Values estimated by a neural network for possibly hypothetical materials:

ML-r²SCAN with HSE06's shift run on amorphous Al51Si49 oxynitride with 29% N (remark: a learned potential made the glass; this method failed a lab check) finished: predicted Tauc gap = 5.39 eV
ML-DFT-HSE06 run on Rb2PrTe2Cl (P-3m1) (remark: 4f levels left out) finished: predicted electronic band gap = 2.11 eV
an ML model of a dielectric-dependent hybrid+SOC run on SrSn0.5Hf0.5O3/Y0.5La0.5LuO3 heterostructure, (001) orientation, at the in-plane lattice constant of SrSnO3 (remark: this method failed a lab check) finished: valence-band offset (first layer minus the second layer) = -1.13 eV
an ML model of an optimally tuned hybrid with spin-orbit coupling run on Cs3Pa3As2P4 (Cmm2, #35) finished: predicted electronic band gap = 1.40 eV
ML-HSEsol run on Sm6MoO12 (R-3, #148) finished: ε∞ = 4.30
ML-r²SCAN+rVV10 run on amorphous 56.5SiO2–30.5HfO2–7.3Al2O3–5.6B2O3 (mol%) (remark: a learned potential made the glass) finished: formation energy relative to the pure elements = -3.13 eV atom⁻¹
ML-HSE06, on the structure from r²SCAN+rVV10 run on ScAl3N4 (F-43m) finished: high-frequency dielectric constant (HSE06) = 4.64
ML-r²SCAN+rVV10 with HSE06 band edges run on K(110)–Ti-terminated CaTiO3(010) interface finished: electron injection barrier = -0.10 eV
ML-r²SCAN with HSE06 band edges run on InGaAs2(110) covered by ZrAs (remark: this method failed a lab check) finished: electron injection barrier = -0.10 eV
ML-DFT-r2SCAN run on LiLa2VO6 (P21/c, #14), (111) slab finished: ionization potential (IP) = 6.10 eV
ML-DFT-r2SCAN run on C16H19NO2 (P21, #4), neutral hydrogen monovacancy (V_{H}), H-rich regime finished: defect formation enthalpy ΔHf = 1.65 eV
an ML model of the study of adsorption in HSE06 (starting from r²SCAN's structures) run on MgGeAsP (I212121, #24), (102) slab finished: HSE06 ΔE_ads(H) = -0.35 eV